{"compound": "interface between Na(110) and NaCl(001)", "method": "ML-r2SCAN+rVV10 with HSE06 band edges", "n-type Schottky barrier height [eV]": 1.28}
{"compound": "Ni(001) on Li2SiO3(100) (lithium metasilicate structure)", "method": "ML-r2SCAN+rVV10 with HSE06 band edges", "n-type Schottky barrier height [eV]": 3.04}
{"compound": "interface between Cu(111) and YF₃(111)", "method": "ML-r2SCAN+rVV10 with HSE06 band edges", "n-type Schottky barrier height [eV]": 4.29}
{"compound": "Cu(111) on KBr(110) (rock salt structure)", "method": "ML-r2SCAN+rVV10 with HSE06 band edges", "n-type Schottky barrier height [eV]": 2.30}
{"compound": "interface between Sb(0001) and Ca-terminated CaSnO₃(010)", "method": "ML-r2SCAN+rVV10 with HSE06 band edges", "n-type Schottky barrier height [eV]": 1.58}
{"compound": "interface between Fe(110) and LaScO₃(001)", "method": "ML-r2SCAN+rVV10 with HSE06 band edges", "n-type Schottky barrier height [eV]": 1.89}
{"compound": "interface between Pt(001) and BeO(11−20)", "method": "ML-r2SCAN+rVV10 with HSE06 band edges", "n-type Schottky barrier height [eV]": 5.88}
{"compound": "interface between CuZn(110) and MgF₂(110)", "method": "ML-r2SCAN+rVV10 with HSE06 band edges", "n-type Schottky barrier height [eV]": 2.89}
{"compound": "Ba(110) on Si2N2O(110) (sinoite structure)", "method": "ML-r2SCAN+rVV10 with HSE06 band edges", "n-type Schottky barrier height [eV]": 3.07}
{"compound": "interface between Os(0001) and Nb₂O₅(110)", "method": "ML-r2SCAN+rVV10 with HSE06 band edges", "n-type Schottky barrier height [eV]": 1.20}
{"compound": "interface between Mo(110) and HfSiO₄(101)", "method": "ML-r2SCAN+rVV10 with HSE06 band edges", "n-type Schottky barrier height [eV]": 2.97}
{"compound": "CuAu(101) on MgF2(101) (rutile structure)", "method": "ML-r2SCAN+rVV10 with HSE06 band edges", "n-type Schottky barrier height [eV]": 3.60}
{"compound": "interface between Ag(111) and rutile-type SiO₂(100)", "method": "ML-r2SCAN+rVV10 with HSE06 band edges", "n-type Schottky barrier height [eV]": 2.09}
{"compound": "interface between K(110) and β-gallia-type Al₂O₃(100)", "method": "ML-r2SCAN+rVV10 with HSE06 band edges", "n-type Schottky barrier height [eV]": 0.93}
{"compound": "interface between Nb(110) and SnO₂(110)", "method": "ML-r2SCAN+rVV10 with HSE06 band edges", "n-type Schottky barrier height [eV]": -0.49}
{"compound": "interface between Rh(111) and Ca-terminated CaSnO₃(010)", "method": "ML-r2SCAN+rVV10 with HSE06 band edges", "n-type Schottky barrier height [eV]": 0.89}
{"compound": "interface between Au(001) and SrMoO₄(112)", "method": "ML-r2SCAN+rVV10 with HSE06 band edges", "n-type Schottky barrier height [eV]": 1.73}
{"compound": "Rh(001) on YVO4(100) (zircon structure)", "method": "ML-r2SCAN+rVV10 with HSE06 band edges", "n-type Schottky barrier height [eV]": 0.68}
{"compound": "interface between RuAl(110) and α-silicon nitride-type Si₃N₄(10−10)", "method": "ML-r2SCAN+rVV10 with HSE06 band edges", "n-type Schottky barrier height [eV]": 3.95}
{"compound": "interface between Nb(110) and LaOCl(001)", "method": "ML-r2SCAN+rVV10 with HSE06 band edges", "n-type Schottky barrier height [eV]": 1.31}
{"compound": "interface between CuPd(110) and CaWO₄(001)", "method": "ML-r2SCAN+rVV10 with HSE06 band edges", "n-type Schottky barrier height [eV]": 1.49}
{"compound": "interface between Pt₃Sn(111) and SrF₂(111)", "method": "ML-r2SCAN+rVV10 with HSE06 band edges", "n-type Schottky barrier height [eV]": 4.11}
{"compound": "interface between Y(0001) and baddeleyite-type ZrO₂(111)", "method": "ML-r2SCAN+rVV10 with HSE06 band edges", "n-type Schottky barrier height [eV]": 0.74}
{"compound": "interface between Cu₃Au(111) and Sr-terminated SrHfO₃(010)", "method": "ML-r2SCAN+rVV10 with HSE06 band edges", "n-type Schottky barrier height [eV]": 2.83}